Values estimated by a neural network for materials that may not exist.

Calculations on F26 K3 Li5 Lu2 Se3 in P-1 with ML-r2SCAN shifted to the HSE06 gap yield a direct absorption onset at α = 10 μm⁻¹ of 6.43 eV.
Calculations on Cl2 Cs4 F1 H1 in P2/m with ML-r2SCAN+rVV10 shifted to the HSE06 gap yield a direct absorption onset at α = 10 μm⁻¹ of 5.15 eV.
Calculations on calcium chloride iodide in Pnma with ML-r2SCAN+rVV10 shifted to the HSE06 gap yield a direct absorption onset at α = 10 μm⁻¹ of 5.76 eV.
With ML-r2SCAN+rVV10 shifted to the HSE06 gap, we obtain for K3 Np1 S6 Y2 in C2/m a direct absorption onset at α = 10 μm⁻¹ of 2.87 eV.
Calculations on O1 P2 Se1 Sr5 in P4/mmm with ML-r2SCAN+rVV10 shifted to the HSE06 gap yield a direct absorption onset at α = 10 μm⁻¹ of 2.87 eV.
Calculations on TlSn2LaSe4 in P2/m with ML-r2SCAN shifted to the HSE06 gap with spin–orbit coupling yield a direct absorption onset at α = 10 μm⁻¹ of 1.67 eV.
With ML-r2SCAN shifted to the HSE06 gap, we obtain for Sr7ZrN6 in Pbcn a direct absorption onset at α = 10 μm⁻¹ of 3.06 eV.
With ML-r2SCAN+rVV10 shifted to the HSE06 gap, we obtain for Ac4 Li1 Na3 P8 S24 in P-1 a direct absorption onset at α = 10 μm⁻¹ of 4.29 eV.
Calculations on Ba2 F2 Se2 Sn1 in P-4m2 with ML-r2SCAN+rVV10 shifted to the HSE06 gap yield a direct absorption onset at α = 10 μm⁻¹ of 2.43 eV.
With ML-r2SCAN+rVV10 shifted to the HSE06 gap, we obtain for Mn2 Se9 Sr10 Te3 in C2 a direct absorption onset at α = 10 μm⁻¹ of 3.50 eV.
With ML-r2SCAN shifted to the HSE06 gap, we obtain for F2 La2 O1 Se1 in P4mm a direct absorption onset at α = 10 μm⁻¹ of 4.39 eV.
Calculations on B2 Cr1 O6 Sn1 in P-1 with ML-r2SCAN+U shifted to the HSE06 gap yield a direct absorption onset at α = 10 μm⁻¹ of 5.36 eV.
Calculations on Au1 Ga1 Se2 in P6_3/mmc with ML-r2SCAN shifted to the HSE06 gap yield a direct absorption onset at α = 10 μm⁻¹ of 2.55 eV.
Calculations on Ga1 O12 P1 Y6 Zn3 in R3m with ML-r2SCAN shifted to the HSE06 gap yield a direct absorption onset at α = 10 μm⁻¹ of 4.08 eV.
Calculations on F6 K2 La1 Rb1 in R3 with ML-r2SCAN shifted to the HSE06 gap yield a direct absorption onset at α = 10 μm⁻¹ of 9.19 eV.
With ML-r2SCAN+U shifted to the HSE06 gap, we obtain for AgCuFeCrO4 in Pmm2 a direct absorption onset at α = 10 μm⁻¹ of 2.67 eV.